Surrogate-model predictions

1. Fm-3m Co2FeAl(111) on Fd-3m ZnFe2O4(111): estimated r²SCAN+rVV10 (remark: this method failed a lab check: work of separation) work of separation per unit area 1.49 J/m^2
2. V<sub>3</sub>B<sub>2</sub>(100) on Ti<sub>3</sub>AlN(100): estimated r²SCAN+rVV10 work of separation per unit area 4.54 J/m^2
3. AuSn(0001) on zirconium monotelluride (10-10): estimated r²SCAN+rVV10 work of separation per unit area 1.1 J/m^2
4. tantalum disilicide (10-10) on platinum manganese (101): estimated r²SCAN+rVV10 work of separation per unit area 3.23 J/m^2
5. nickel carbide (01-12) on lanthanum vanadate (011): estimated r²SCAN+rVV10 (remark: this method failed a lab check: work of separation) work of separation per unit area 1.04 J/m^2
6. gallium(010)/niobium carbide (001) interface: estimated r²SCAN+rVV10 (remark: this method has passed no lab check, and failed one on pairs that react) interface separation energy 1.57 J/m^2
7. niobium disilicide (0001) on barium orthostannate (001): estimated r²SCAN+rVV10 (remark: this method failed a lab check: work of separation) work of separation per unit area 1.25 J/m^2
8. YGe(001) on beryllium oxide (10-10): estimated r²SCAN+rVV10 (remark: this method failed a lab check: work of separation) work of separation per unit area 0.94 J/m^2
9. molybdenum disilicide (110) on CoPt(101): estimated r²SCAN+rVV10 work of separation per unit area 4.2 J/m^2
10. tungsten carbide (11-20) on CaMgC<sub>2</sub>O<sub>6</sub>(21-34): estimated r²SCAN+rVV10 (remark: this method failed a lab check: work of separation) work of separation per unit area 1.2 J/m^2
11. fcc cobalt(111) on La<sub>2</sub>Pd<sub>2</sub>O<sub>5</sub>(100): estimated r²SCAN+rVV10 (remark: this method failed a lab check: work of separation) work of separation per unit area 1.46 J/m^2
12. tantalum hemicarbide (0001) on Ta<sub>2</sub>AlC(0001): estimated r²SCAN+rVV10 work of separation per unit area 6.93 J/m^2
13. yttrium orthovanadate (100) on RbHoSe<sub>2</sub>(0001): estimated r²SCAN+rVV10 work of separation per unit area 0.3 J/m^2
14. AgMg(110)/yttrium fluoride (111) interface: estimated r²SCAN+rVV10 (remark: this method failed a lab check: a work of adhesion's change between two substrates) interface separation energy 0.73 J/m^2
15. iridium oxide (100) on calcium oxide (100): estimated r²SCAN+rVV10 (remark: this method failed a lab check: work of separation) work of separation per unit area 0.98 J/m^2
16. lanthanum(001)/Ta-terminated Ta<sub>2</sub>AlC(0001) interface: estimated r²SCAN+rVV10 (remark: this method has passed no lab check, and failed one on pairs that react) interface separation energy 2.9 J/m^2